Surrogate-model predictions

1. palladium(100)/HoRh(111): ML-estimated r2SCAN+rVV10 work of separation 3.88 J/m²
2. nickel monoboride (111)/cobalt disilicide (110): ML-estimated r2SCAN+rVV10 work of separation 3.4 J/m²
3. fcc cobalt(100)/AlTi<sub>4</sub>N<sub>3</sub>(0001): ML-estimated r2SCAN+rVV10 work of separation 5.58 J/m²
4. Zr<sub>3</sub>Al<sub>3</sub>C<sub>5</sub>(0001)/lithium(110): ML-estimated r2SCAN+rVV10 work of separation 2.08 J/m²
5. P42/mnm SnO2(110) on Fm-3m Li2S(110): ML-estimated r2SCAN+rVV10 work of separation 0.88 J/m²
6. fluorite-type lead fluoride (111) covered by nickel monoaluminide (110): ML-estimated r2SCAN+rVV10 (remark: this method failed a lab check: a work of adhesion's change between two substrates) work of separation 1.08 J/m²
7. gold(100)/YAg(100): ML-estimated r2SCAN+rVV10 work of separation 3.61 J/m²
8. YRh<sub>2</sub>(110)/rhodium(110): ML-estimated r2SCAN+rVV10 work of separation 4.89 J/m²
9. TiRu(110)/TiW(100) [bcc (100)]: ML-estimated r2SCAN+rVV10 work of separation 4.46 J/m²
10. Pm-3m NbIr3(110) on P4/mbm YB4(100): ML-estimated r2SCAN+rVV10 work of separation 4.34 J/m²
11. Pnma CoB(001) on C2/m Nb6C5(11-1): ML-estimated r2SCAN+rVV10 work of separation 5.15 J/m²
12. Pmc21 ScAlN2(110) [wurtzite (10-10)] on P43212 ZnP2(001): ML-estimated r2SCAN+rVV10 work of separation 1.58 J/m²
13. R-3m MoB2(10-14) on I41/amd MoB(001): ML-estimated r2SCAN+rVV10 work of separation 3.75 J/m²
14. P4/mmm CuAu(101) on R-3m TlSbTe2(11-20): ML-estimated r2SCAN+rVV10 (remark: this method failed a lab check: work of separation) work of separation 1.03 J/m²
15. gallium(111)/LuMg(110): ML-estimated r2SCAN+rVV10 work of separation 2.5 J/m²
16. caesium chloride-type ruthenium monosilicide (110) covered by lanthanum(001): ML-estimated r2SCAN+rVV10 (remark: this method has passed no lab check, and failed one on pairs that react) work of separation 2.54 J/m²
17. Rh(111) on Ta-ended Ta2AlC(0001) (211 MAX structure): ML-estimated r2SCAN+rVV10 (remark: this method has passed no lab check, and failed one on pairs that react) work of separation 6.19 J/m²
18. SrPd<sub>2</sub>(100)/zirconium triselenide (001): ML-estimated r2SCAN+rVV10 (remark: this method failed a lab check: work of separation) work of separation 1.38 J/m²
19. P213 CoSi(100) on Fm-3m ThP(100): ML-estimated r2SCAN+rVV10 work of separation 2.1 J/m²
20. silver subfluoride (01-11)/NdCuS<sub>2</sub>(001): ML-estimated r2SCAN+rVV10 (remark: this method failed a lab check: work of separation) work of separation 1.32 J/m²
21. YPt<sub>2</sub>(111)/monoclinic molybdenum dioxide (010): ML-estimated r2SCAN+rVV10 work of separation 3.46 J/m²
22. Ba<sub>2</sub>TiSi<sub>2</sub>O<sub>8</sub>(100)/manganese titanate (0001): ML-estimated r2SCAN+rVV10 work of separation 1.15 J/m²
23. lanthanum antimonide (100)/Ti<sub>2</sub>AlC(0001): ML-estimated r2SCAN+rVV10 work of separation 2.38 J/m²
24. Pm-3m VTc(100) on Pnma SrCO3(001): ML-estimated r2SCAN+rVV10 (remark: this method failed a lab check: work of separation) work of separation 1.43 J/m²
25. I4/mmm La2BiO2(101) on Cmce CoGe2(111): ML-estimated r2SCAN+rVV10 work of separation 1.34 J/m²
26. P63/mmc V2AlC(0001) on Pm-3m CsBr(100): ML-estimated r2SCAN+rVV10 (remark: this method failed a lab check: work of separation) work of separation 0.85 J/m²
27. scandium fluoride (110)/lanthanum chromite (001): ML-estimated r2SCAN+rVV10 work of separation 2.32 J/m²
28. ZrRu(110)/rhodium(110): ML-estimated r2SCAN+rVV10 work of separation 4.98 J/m²
29. calcium sulfide (100)/AlO<sub>2</sub>H(100): ML-estimated r2SCAN+rVV10 work of separation 0.5 J/m²
30. silica(111) (α-cristobalite type) covered by gold(001): ML-estimated r2SCAN+rVV10 (remark: this method failed a lab check: a work of adhesion's change between two substrates) work of separation 0.68 J/m²
31. P63/mmc AuSn(10-10) on Pnnm Zr2Se(010): ML-estimated r2SCAN+rVV10 work of separation 2.16 J/m²
32. ditantalum boride (101)/Pt<sub>2</sub>Si<sub>3</sub>(10-10): ML-estimated r2SCAN+rVV10 work of separation 4.24 J/m²